Surrogate-model predictions

surrogate r²SCAN+rVV10 predicts that silver sulfate (011) on potassium tantalate (110) has an ideal work of separation (W_sep) of 1.03 J m-2.

surrogate r²SCAN+rVV10 predicts that zinc ferrite (100) on gold(I) bromide (001) has an ideal work of separation (W_sep) of 0.35 J m-2.

surrogate r²SCAN+rVV10 gives indium monotelluride (100) on iridium (100) an ideal work of separation (W_sep) of 2.39 J m-2.

surrogate r²SCAN+rVV10 predicts that Ti₂GaN (0001) on magnesium aluminate (111) (remark: this method failed a lab check: work of separation) has an ideal work of separation (W_sep) of 3.12 J m-2.

surrogate r²SCAN+rVV10 predicts that osmium (0001) in contact with nickel germanide (210) (remark: this method has passed no lab check, and failed one on pairs that react) has a separation work of 3.37 J m-2.

surrogate r²SCAN+rVV10 gives hexagonal gallium nitride (10-10) on SnF₃ (111) an ideal work of separation (W_sep) of 1.02 J m-2.

surrogate r²SCAN+rVV10 gives copper (110) on LaCuO₂ (01-12) (remark: this method failed a lab check: work of separation) an ideal work of separation (W_sep) of 1.29 J m-2.

surrogate r²SCAN+rVV10 gives P3121 IrGe4(10-11) on Pm-3m MgPd(100) an ideal work of separation (W_sep) of 2.89 J m-2.

surrogate r²SCAN+rVV10 predicts that F-43m BeTe(110) on R-3m Bi2Te3(0001) has an ideal work of separation (W_sep) of 0.21 J m-2.

surrogate r²SCAN+rVV10 gives Zr₂InN (0001) on TiIr₃ (100) an ideal work of separation (W_sep) of 6.31 J m-2.

surrogate r²SCAN+rVV10 predicts that TiPtGe (100) on lead selenide (100) has an ideal work of separation (W_sep) of 1.67 J m-2.

surrogate r²SCAN+rVV10 predicts that Fm-3m ScSb(100) on Pm-3m NdB6(111) has an ideal work of separation (W_sep) of 1 J m-2.

surrogate r²SCAN+rVV10 predicts that tantalum digermanide (0001) on magnesium germanium arsenide (001) (remark: this method failed a lab check: work of separation) has an ideal work of separation (W_sep) of 1.69 J m-2.

surrogate r²SCAN+rVV10 predicts that TmTl (111) on SnSb₂Te₄ (0001) (remark: this method failed a lab check: work of separation) has an ideal work of separation (W_sep) of 1.92 J m-2.

surrogate r²SCAN+rVV10 predicts that SrMg (100) on terbium arsenide (100) has an ideal work of separation (W_sep) of 1.6 J m-2.

surrogate r²SCAN+rVV10 predicts that P-6m2 WC(10-10) on Pm-3m RbCaF3(110) (remark: this method failed a lab check: work of separation) has an ideal work of separation (W_sep) of 0.56 J m-2.